# Machine-learning estimates

With ML-r²SCAN+rVV10, quasi-harmonic to first order, we obtain for Li2BeF4 (Fd-3m) a mean linear thermal expansion at 300 K by r2SCAN of 23.6 10⁻⁶/K.
Calculations on NiMnFeSe4 (Imma) with ML-r²SCAN, quasi-harmonic to first order yield a mean linear thermal expansion at 300 K by r2SCAN of 11.7 10⁻⁶/K.
With ML-r2SCAN, we obtain for Zr2Ge (I4/mcm) a mean linear thermal expansion at 300 K of 7.7 ppm/K.
Calculations on Cl10 Ga2 O2 Te1 Ti1 (Pc, #7) with ML-r²SCAN, quasi-harmonic to first order yield a mean linear thermal expansion at 300 K by r2SCAN of 28.4 10⁻⁶/K.
Calculations on C37 Si35 (P$\bar{4}$m2, #115) with ML-r²SCAN, quasi-harmonic to first order yield a mean linear thermal expansion at 300 K by r2SCAN of 2.4 10⁻⁶/K.
With ML-r2SCAN, we obtain for the lithium nitride Li$_4$N (Pa$\bar{3}$, #205) a mean linear thermal expansion at 300 K of 29.1 ppm/K.
With ML-r²SCAN, quasi-harmonic to first order, we obtain for the magnesium manganese oxide Mg$_6$MnO$_7$ (R$\bar{3}$, #148) a mean linear thermal expansion at 300 K by r2SCAN of 10.9 10⁻⁶/K.
With ML-r2SCAN, we obtain for Ag2 Ge1 Mg1 O4 (I$\bar{4}$, #82) a mean linear thermal expansion at 300 K of 6.2 ppm/K.
With ML-r²SCAN, quasi-harmonic to first order, we obtain for Ag3 Al3 Ca3 Li2 Rh6 (P$\bar{6}$m2, #187) a mean linear thermal expansion at 300 K by r2SCAN of 13.2 10⁻⁶/K.
With ML-r2SCAN, we obtain for C10H22O2Sn (P-1) a mean linear thermal expansion at 300 K of 27.0 ppm/K.
With ML-r²SCAN, quasi-harmonic to first order, we obtain for the calcium zinc nitride CaZn$_2$N$_2$ (I4/mcm, #140) a mean linear thermal expansion at 300 K by r2SCAN of 13.1 10⁻⁶/K.
With ML-r²SCAN, quasi-harmonic to first order, we obtain for B2 N12 Sc1 (I4/mmm, #139) a mean linear thermal expansion at 300 K by r2SCAN of 21.9 10⁻⁶/K.
With ML-r²SCAN, quasi-harmonic to first order, we obtain for the magnesium tin silicide Mg$_4$SnSi (R$\bar{3}$m, #166) a mean linear thermal expansion at 300 K by r2SCAN of 15.1 10⁻⁶/K.
Calculations on NaCdPO4 (Cmcm) with ML-r²SCAN, quasi-harmonic to first order yield a mean linear thermal expansion at 300 K by r2SCAN of 14.5 10⁻⁶/K.
Calculations on C1 Rh1 Ru1 Si2 (I$\bar{4}$m2, #119) with ML-r²SCAN, quasi-harmonic to first order yield a mean linear thermal expansion at 300 K by r2SCAN of 6.6 10⁻⁶/K.
Calculations on the zirconium boride ZrB$_3$ (P$\bar{3}$1m, #162) with ML-r²SCAN, quasi-harmonic to first order yield a mean linear thermal expansion at 300 K by r2SCAN of 5.2 10⁻⁶/K.